Rough figures, taken from calculations and perturbed at random.

The approximate r2SCAN+rVV10 with HSE06 band edges valence band offset E_v(film) − E_v(substrate) for the HfS2(0001)/GeS(100) heterointerface is -1.0 eV.
The approximate r2SCAN+rVV10 with HSE06 band edges valence band offset E_v(film) − E_v(substrate) for the TiS2(0001)/ZnAl2S4(111) heterointerface is about 0.32 eV.
The predicted valence band offset E_v(film) − E_v(substrate) for Pnma CuSbS2(001) on Pm-3m SrZrO3(100), using approximate r2SCAN+rVV10 with HSE06 band edges, is about 1.24 eV.
The entry for Fd-3m C(100) on P213 ZrOS(100) records the approximate r2SCAN+rVV10 with HSE06 band edges valence band offset E_v(film) − E_v(substrate) as 0.84 eV.
Density functional theory with approximate r2SCAN+rVV10 with HSE06 band edges puts the valence band offset E_v(film) − E_v(substrate) for the BaZrO3(100)/hexagonal BN(0001) heterointerface at about 0.21 eV.
Based on approximate r2SCAN+rVV10 with HSE06 band edges, the valence band offset E_v(film) − E_v(substrate) for the LaSeF(10-10)/KNdS2(10-14) heterointerface (remark: 4f levels left out) is estimated at 0.4 eV.
Note that the approximate r2SCAN+rVV10 with HSE06 band edges valence band offset E_v(film) − E_v(substrate) for R-3 In6WO12(0001) on Fm-3m K2Te(111) is about -2.0 eV.
The predicted valence band offset E_v(film) − E_v(substrate) for F-43m YNiSb(100) on Amm2 BaTiO3(100), using approximate r2SCAN+rVV10 with HSE06 band edges, is 3.14 eV.
With the approximate r2SCAN+rVV10 with HSE06 band edges functional, the valence band offset E_v(film) − E_v(substrate) for the As2Se3(010)/ZnIn2Te4(100) heterointerface works out to 0.42 eV.
We consider Cmcm BaPdS2(010) on Pnma Ca3SiO(110), for which the approximate r2SCAN+rVV10 with HSE06 band edges valence band offset E_v(film) − E_v(substrate) is -0.5 eV.
The valence band offset E_v(film) − E_v(substrate) for the CuInO2(01-12)/4H SiC(10-10) heterointerface, according to approximate r2SCAN+rVV10 with HSE06 band edges, is about -1.35 eV.
Checked the approximate r2SCAN+rVV10 with HSE06 band edges valence band offset E_v(film) − E_v(substrate) for the Y3GaO6(110)/InGaN2(110) [wurtzite (10-10)] heterointerface and got about -1.6 eV.
For the valence band offset E_v(film) − E_v(substrate) of the InGaSb2(100) [zincblende (110)]/ScNiBi(110) heterointerface, approximate r2SCAN+rVV10 with HSE06 band edges yields -0.4 eV.
Checked the approximate r2SCAN+rVV10 with HSE06 band edges valence band offset E_v(film) − E_v(substrate) for the ZnSb(010)/SrMg2Sb2(0001) heterointerface and got about 0.10 eV.
The valence band offset E_v(film) − E_v(substrate) that approximate r2SCAN+rVV10 with HSE06 band edges assigns to the monoclinic Al2O3(100)/PrScO3(101) heterointerface (remark: 4f levels left out) is about -0.70 eV.
Result for Fm-3m GeTe(100) on Fd-3m CoCr2O4(100), approximate r2SCAN+rVV10 with HSE06 band edges level, valence band offset E_v(film) − E_v(substrate): 1.74 eV.
The approximate r2SCAN+rVV10 with HSE06 band edges prediction for the valence band offset E_v(film) − E_v(substrate) of the Rb2Se3(110)/SnSe(100) [Pnma] heterointerface is -0.63 eV.
Based on approximate r2SCAN+rVV10 with HSE06 band edges, the valence band offset E_v(film) − E_v(substrate) for P63mc ZnO(10-10) on Pnma Ca2Sn(100) is estimated at -3.05 eV.
